Output of a DFT surrogate for real and hypothetical materials (not calculations)

an ML model of a dielectric-dependent hybrid with spin–orbit coupling gives BiAl0.25Lu0.75O3/Ca0.5Pb0.5SnO3 on LaScO3(001) (remark: this method failed a lab check) a valence band step from Ca₀.₅Pb₀.₅SnO₃ to BiAl₀.₂₅Lu₀.₇₅O₃ of 0.31 eV.